Surrogate-model predictions

HfO2 (space group Pca21), tantalum on the hafnium site beside substitutional manganese on the hafnium sublattice by estimated HSE06 (remark: shallow levels aren't counted) => transition level above valence band (-2/-3) 5.11 eV
θ-Al2O3, Nb on the Al sublattice in the first coordination shell of the Co_i defect by ML-predicted HSE06 (remark: shallow levels aren't counted) => thermodynamic charge transition level (+2/+1) from the valence band 3.55 eV
diamond cubic Si, nearest-neighbor pair of a nickel atom at an interstitial site and a fluorine interstitial by estimated HSE06 (remark: shallow levels aren't counted) => transition level for +1/-1 relative to the VBM 0.73 eV